According to ML-r2SCAN+U, BaMo3O4(PO4)3 (P-1) has an electron band mass of 9.5 m_0.

According to ML-r2SCAN with HSE06 band edges, an arsenic substitutional on selenium in Ag2BeGeSe4 (I-4) (remark: further charges may be stable) has an acceptor ionization energy (0/−1) of 0.90 eV.

According to ML-DFT (r2SCAN), TlAs(NO3)F3 (Pbca) has a hole effective mass of 6.0 m_0.

According to ML-DFT (r2SCAN), a (010)-oriented K2RbAlN2 surface (Ibam) has an ionization potential of 1.24 eV.

At the ML-hybrid DFT (HSE06) level, an oxygen self-interstitial in yttrium oxide (Ia-3) (remark: further charges may be stable) shows a charge-state transition level (+1/0) referenced to the VBM of 0.67 eV.

At the ML-r2SCAN+rVV10 level, SrIn6Ag4Te4As4 (P4mm) shows a bulk modulus B of 47.8 GPa.

According to ML-DFT (r2SCAN), a (112)-oriented Ti3VB7Mo2 surface (Pmmm) has a specific surface energy of 3.08 J/m2.

At the ML-r2SCAN with HSE06 band edges level, TiZn2 on GaP(001) (remark: this method failed a lab check) shows a φBn of 1.07 eV.

According to ML-r2SCAN+rVV10 with HSE06 band edges, a RuAs2(010)/BaTiF6(10-10) junction has a valence band offset of the film with respect to the substrate of 5.01 eV.

According to ML-DFT (r2SCAN), Ba2In10Pd2Rh (R-3m) has a predicted energy gap of 0.00 eV.

According to ML-hybrid DFT (HSE06), Li2Tl3AgBr12 (P1) has a predicted energy gap of 1.84 eV.

At the ML-DFT (r2SCAN) level, AlN(10-10) covered by Yb shows an energy per unit interface area of 1.29 J/m2.

According to ML-DFT (r2SCAN), the (11-22) surface of YTiWCr3 (P63mc) has a specific surface energy of 1.99 J/m2.

At the ML-r2SCAN, quasi-harmonic to first order level, BaAg2Ga (P63/mmc) shows a direction-averaged linear expansion coefficient αL(300 K) computed with the r2SCAN functional of 18.8 10⁻⁶/K.

At the ML-r2SCAN+rVV10 level, C4H3N2O3BiCu (P21/c) shows a hole effective mass of 6.1 m_0.

According to ML-hybrid DFT (HSE06), Rh2SbTe2 (P-4m2) has a predicted energy gap of 0.00 eV.

At the ML-r2SCAN+rVV10 level, Ca and Ti on each other's sites in CaTi4Te8 (R-3m) (charge: 0) shows an energy cost of swapping two nearby atoms of 1.07 eV.

According to ML-DFT (r2SCAN), Hf3BaN4 (Fmm2) has an intrinsic resistivity at 300 K of 34.4 μΩ cm.

At the ML-r2SCAN+rVV10 with HSE06 band edges level, a nickel substitutional on antimony in antimony telluride (C2/m) (remark: further charges may be stable) shows an acceptor ionization energy (0/−1) of 0.20 eV.

At the ML-r2SCAN+rVV10 level, Sr2ZnSbN (C2) shows a directionally averaged lattice thermal conductivity κl at 300 K for a monoisotopic composition (Peierls–Boltzmann equation, r2SCAN) of 2.82 W/mK.

At the ML-HSE06 + spin-orbit coupling level, the In0.125Ga0.875As–In0.125Al0.1875Ga0.6875As heterointerface (substrate: GaAs(001)) (remark: this method failed a lab check) shows a conduction band offset of the second layer with respect to the first layer of 0.18 eV.

According to ML-DFT (r2SCAN), Ba6Sr9Sn5Se5S15 (P1) has a formation energy from the elements of -1.94 eV/atom.

According to ML-DFT (r2SCAN), Ni4Ta2O9 (Pbcn) has a hole effective mass of 7.5 m_0.

According to ML-r2SCAN+rVV10, a-Ge16Si28Se33S23 (at.%) (remark: a learned potential made the glass) has a modulus of elasticity of 21.6 GPa.